Estimates from a network trained on simulations for possibly hypothetical materials

[ML-r²SCAN] LaGa2Al (#63): E_form = -0.6 eV/atom
[ML-r²SCAN] SrRh3Sb2 (#12): E_form = -0.7 eV/atom
[ML-r²SCAN] K4CrO4(NO3)2 (P21/c): E_form = -1.5 eV/atom
[ML-r²SCAN] TlInAu13 (C2/m): E_form = 0.0 eV/atom
[ML-r²SCAN] barium zinc germanate (#173): E_form = -2.2 eV/atom
[ML-r²SCAN] Cs2Po2B2S11 (P32): E_form = -0.5 eV/atom
[ML-r2SCAN+rVV10] H9C9N3O2F4 (#11): E_form = -0.6 eV/atom
[ML-r²SCAN] Ba2Zn2CoNi2Ge4 (#115): E_form = -0.4 eV/atom